Estimates for ideal, clean interfaces

[estimated r2SCAN+rVV10] cementite-type Cr3C(010) on a rhombohedral PdCoO2(01-12) substrate: work of interfacial separation = 4.27 J m-2
[estimated r2SCAN+rVV10] orthorhombic PdP2O6(010) on a monoclinic As2Se3(010) substrate: work of interfacial separation = 0.34 J m-2